Estimates, from a fitted model

ML-estimated total thermal conductivity [W/m·K]:
Ca₂.₉Fe₀.₁Al₂Si₃O₁₂H₀.₂₈: 5.8
Bi₂Hf₂O₁₃Y₄: 1.25
YAgSb: 1.48
In₀.₃₈Ga₀.₆₂Sb: 7.0
Na3VSe4 (I-43m): 0.83
N₁₀Se₃Ti₃Zr₆: 5.2
BaMn₃Se₄: 1.47
RbAg5Te3: 0.193
Na4V2O7: 2.27
KO₈SmW₂ (C2/c): 2.69
Al₃Ca₄GdO₁₀: 2.09
Mg2Ge0.11Si0.89 (Fm-3m): 4.54
Ag₆AlSb₃: 16.9
EuMn₄P₂: 3.26
As₂GeMg: 8.4
PdRu₃S₈: 12.0